Machine-learning estimates, not calculations

ErSb(100) [Fm-3m] deposited on RbH(100) [Fm-3m]
functional: ML-r2SCAN+rVV10
remark: this method failed a lab check: work of separation
W_sep: 0.6 J/m^2

Re(0001) on TiAl-ended Ti3AlN(001) (antiperovskite structure)
functional: ML-r2SCAN+rVV10
remark: this method has passed no lab check, and failed one on pairs that react
W_sep: 4.2 J/m^2